Machine-learning estimates for known or invented materials:

Within ML-DFT-r2SCAN, the (0001) facet of Cs$_{2}$NaIrH$_{6}$ (cesium sodium iridium hydride) in P$\bar{3}$m1 (from the bulk band edges) is found to have an ionization energy of 3.5 eV.

the Ca$_{2}$Fe(PO$_{4}$)$_{2}$·4H$_{2}$O (100) surface in P$\bar{1}$ (from the bulk band edges) was studied in ML-DFT-HSE06, where its ionization energy equals 5.6 eV.

The (101) facet of AgCrHfSe$_{4}$ (silver chromium hafnium selenide) in Imma (from the bulk band edges) was studied in ML-DFT-r2SCAN, where its ionization energy equals 4.8 eV.

The (130) facet of BaAg$_{4}$S$_{3}$ (barium silver sulfide) in Cmcm (from the bulk band edges) was studied in ML-DFT-HSE06, where its ionization energy equals 4.8 eV.

Within ML-DFT-HSE06, the (20$\bar{1}$) facet of Ag$_{2}$SrSnS$_{4}$ (silver strontium tin sulfide) in P1 (from the bulk band edges) is found to have an ionization energy of 5.0 eV.

Within ML-DFT-HSE06, the (001) facet of Sc$_{2}$GaO$_{4}$ (scandium gallium oxide) in C2/m (from the bulk band edges) is found to have an ionization energy of 6.6 eV.

The (110) facet of K$_{2}$AuAs (potassium gold arsenide) in Cmcm (from the bulk band edges) was studied in ML-DFT-HSE06, where its ionization energy equals 2.6 eV.

Within ML-DFT-HSE06, the (11-20) surface of Pr2MgNiO6 in P31c (from the bulk band edges) (remark: 4f levels left out) is found to have an ionization energy of 7.5 eV.